Approximate values: calculated results with some random noise added.

Approximate HSE06 + SOC conduction-band edge of GaSb above that of In0.875Al0.125As for the junction between Al0.125In0.875As and GaSb, (001) orientation, at the in-plane lattice constant of GaSb: about 0.7 eV.
Method: approximate r2SCAN; property: rigid work of separation; structure: the crystalline W3YC4/Al2O3 interface, with 7 O/nm² at the interface (remark: a learned potential made the glass); value: 2.52 J/m^2.
The approximate r2SCAN number for the intergranular segregation free energy of Te-doped W at 650 K is about -2.21 eV.
For a system consisting of the junction between In0.1875Al0.0625Ga0.75N and GaN, (0001) orientation, at the in-plane lattice constant of GaN, the approximate HSE06 + SOC conduction-band edge of GaN above that of In0.1875Al0.0625Ga0.75N is about 0.4 eV.
In the case of diffusion of N-site As via N vacancies in wurtzite aluminium nitride (P6_3mc, singly positive), the upper-bound estimate of the three-dimensional migration energy barrier from approximate r2SCAN is 5.16 eV.
The entry for Mn migration by the vacancy mechanism in Ag (Fm-3m, fcc, on Ag's site, paired with a vacancy of Ag) records the approximate r2SCAN binding energy of the solute-vacancy pair (positive when bound) as 0.0 eV.
Evaluating the binding energy of the complex (isolated defects minus complex) for F_O⁺¹ + Si_Zn⁺² → (F_O–Si_Zn)⁺³ for Si at the Zn position neighboring F at the O position in B4 zinc monoxide with approximate PBE0 gives about -1.5 eV.
Question: For a Σ11(332) grain boundary in molybdenum with sulfur occupying interstitial position 2, what is the energy of segregation per defect in approximate r2SCAN (Ansatz, on a learned potential's structure, coarse mesh)? Answer: about -2.65 eV.
